{"formula": "Hf₅Si₃/β-Ga₂O₃(001)", "xc": "ML-r²SCAN", "specific interfacial energy [J m⁻²]": -2.03}
{"formula": "Tl2ZnSnS4", "sg": "I-42m", "case": "at 300 K", "xc": "ML-r2SCAN+rVV10", "κ_lat without phonon-isotope scattering [W/m-K]": 0.73}
{"formula": "triclinic Hf₇TiMo₄O₄₈P₈", "sg": "P1", "xc": "ML-HSE06", "estimated VBM–CBM gap [eV]": 4.41}
{"formula": "Fe(110) on top of SnO₂(101)", "xc": "ML-r2SCAN+rVV10 with HSE06 band edges", "n-type barrier height [eV]": -0.20}
{"formula": "rhombohedral Ac₂Al₂PPt₄Se₂", "sg": "R3m", "xc": "ML-r2SCAN+rVV10", "formation enthalpy [eV per atom]": -1.28}
{"formula": "tetragonal intermetallic RbPb₂Pd₂", "sg": "I4/mmm", "case": "(0 0 1) face", "xc": "ML-r2SCAN+rVV10", "WF [eV]": 1.87}
{"formula": "monoclinic Mo₂Ti₂Y₂GdO₁₂", "sg": "P2₁/c", "xc": "ML-r2SCAN+U", "CBM effective mass [mₑ]": 2.8}
{"formula": "rhombohedral InGaO₃ (indium gallium oxide)", "sg": "R3̄", "case": "Si-on-Ga substitution (Si_{Ga})", "xc": "ML-DD-RSH-CAM", "remark": "further charges may be stable", "E(1+/0) - E_VBM [eV]": 4.51}
{"formula": "Al8SbAs7", "sg": "F-43m", "case": "N on Sb's site", "xc": "ML-r2SCAN with HSE06 band edges", "remark": "further charges may be stable", "E(0/1-) - E_VBM [eV]": 1.64}
{"formula": "Ta₀.₅₄Ti₀.₃₄La₀.₁₂O₂.₂₁ glass", "xc": "ML-r2SCAN with HSE06's shift", "remark": "a learned potential made the glass; this method failed a lab check", "estimated Tauc bandgap E_g [eV]": 4.35}
{"formula": "C8H5ClN2O2", "sg": "P21/c", "xc": "ML-r²SCAN", "bulk modulus B [GPa]": 12.8}
{"formula": "CuGaSeS", "sg": "Cc", "xc": "ML-HSEsol", "static k value": 9.6}
{"formula": "Mo(110) on top of CaMoO₄(001)", "xc": "ML-r2SCAN+rVV10", "remark": "this method failed a lab check", "ideal work of separation [J m⁻²]": 1.71}
{"formula": "BaZnF₄(110)/PtP₂(100) heterojunction", "xc": "ML-r2SCAN+rVV10 with HSE06 band edges", "valence band offset ΔE_v (positive if lower in PtP₂) [eV]": -3.34}
{"formula": "trigonal LiZr₂S₃ (lithium zirconium sulfide)", "sg": "P3₁", "xc": "ML-r²SCAN", "shear modulus μ [GPa]": 58}
{"formula": "O dissolved in Ru at 700 K", "xc": "ML-r²SCAN", "Gibbs free energy of grain boundary segregation [eV]": -1.44}